Surrogate-model predictions for real and hypothetical materials.

| crystal | symmetry | method | remark | top zone-centre optical mode [cm-1] |
|---|---|---|---|---|
| Pr3Ge6N11 | P4bm | ML-r2SCAN | without LO-TO splitting | 962 |
| Li7Fe5O12 | C2 | ML-r²SCAN+U | without LO-TO splitting | 641 |
| SrSiP2 | I-42d | ML-r²SCANh | without LO-TO splitting | 501 |
| Sc4TlSn2I3O19 | R-3 | ML-r²SCAN+rVV10 | without LO-TO splitting | 776 |